{"formula": "WN/CdS(0001) interface", "xc": "ML-r²SCAN with HSE06 band edges", "remark": "this method failed a lab check", "n-type Schottky barrier [eV]": 0.05}
{"formula": "IrSi/BAs(001) interface", "xc": "ML-r²SCAN with HSE06 band edges", "remark": "this method failed a lab check", "n-type Schottky barrier [eV]": 1.43}
{"formula": "Ta3Au on Si(001)", "xc": "ML-r²SCAN with HSE06 band edges", "remark": "this method failed a lab check", "n-type Schottky barrier [eV]": 0.37}
{"formula": "Mg3La/InGaP2(001) interface", "xc": "ML-r²SCAN with HSE06 band edges", "remark": "this method failed a lab check", "n-type Schottky barrier [eV]": 0.50}
{"formula": "PtSn4/AlAs(001) interface", "xc": "ML-r²SCAN with HSE06 band edges", "remark": "this method failed a lab check", "n-type Schottky barrier [eV]": 0.90}
{"formula": "LaPb3 on GaN(000-1)", "xc": "ML-r²SCAN with HSE06 band edges", "remark": "this method failed a lab check", "n-type Schottky barrier [eV]": 1.22}
{"formula": "HfGe2/GaN(10-10) interface", "xc": "ML-r²SCAN with HSE06 band edges", "remark": "this method failed a lab check", "n-type Schottky barrier [eV]": 0.59}
{"formula": "CoPt/Si(001) interface", "xc": "ML-r²SCAN with HSE06 band edges", "remark": "this method failed a lab check", "n-type Schottky barrier [eV]": 0.63}
{"formula": "V3Si on GaN(000-1)", "xc": "ML-r²SCAN with HSE06 band edges", "remark": "this method failed a lab check", "n-type Schottky barrier [eV]": 0.78}
{"formula": "NiSb2/O-terminated diamond(110) interface", "xc": "ML-r²SCAN with HSE06 band edges", "remark": "this method failed a lab check", "n-type Schottky barrier [eV]": 3.72}
{"formula": "La3Sn7/α-Ga2O3(11-20) interface", "xc": "ML-r²SCAN with HSE06 band edges", "remark": "this method failed a lab check", "n-type Schottky barrier [eV]": 0.64}
{"formula": "Co2Si/AlP(110) interface", "xc": "ML-r²SCAN with HSE06 band edges", "remark": "this method failed a lab check", "n-type Schottky barrier [eV]": 0.67}